Approximate values from a learned model for possibly hypothetical materials:

Calculations on N_S in GeS2 [I41/acd] with ML-HSE (remark: further charges may be stable) yield an acceptor level (0/-) above Ev of 1.24 eV.
Calculations on S_I in C15H13I [I-4] with ML-r²SCAN+rVV10 with HSE06 band edges (remark: further charges may be stable) yield an acceptor level (0/-) above Ev of 2.25 eV.
With ML-DD-RSH-CAM, we obtain for Li_Zn in SeTeZn2 [P3m1] (remark: further charges may be stable) an acceptor level (0/-) above Ev of 0.05 eV.
With ML-HSE, we obtain for Bi on Si's site in Ba2SiO4 [Pnma] (remark: further charges may be stable) an acceptor level (0/-) above Ev of 3.36 eV.